According to ML-DFT-r2SCAN, NbMnB$_4$ [P6/mmm] has a single-crystal elastic constant C13 of 92 GPa.

At the ML-r²SCAN+rVV10 with HSE06 band edges level, cubic AlAs (100)/hexagonal Na$_3$P (0001) shows a ΔE$_c$ (AlAs relative to Na$_3$P) of 0.9 eV.

At the ML-r²SCAN + SOC level, ThBr₂Cl₂ [P1] shows a hole-band spin splitting of 14.6 meV.

At the ML-DFT-r2SCAN level, ZrPtZn$_3$ [Cmcm] shows a DOS at the Fermi level (SOC included) of 0.44 per eV per atom.

According to ML-r²SCAN + SOC, Hg₂AlCl₅ [Immm] has a spin-splitting parameter α of the valence band of 0.000 eV Å.

At the ML-r²SCAN+rVV10 level, Eu$_2$MgTe$_2$ [P4/mbm] shows a reflectance (λ = 633 nm) of 26 %.

At the ML-DFT-r2SCAN level, TiMo$_2$Sn [Ama2] shows a formation energy per atom including spin-orbit coupling of -0.2 eV/atom.

According to ML-r²SCAN+rVV10, Sn$_2$CaTe$_2$ [P4/mbm] has an electrical resistivity times electron MFP of 56 ×10⁻¹⁶ Ω m².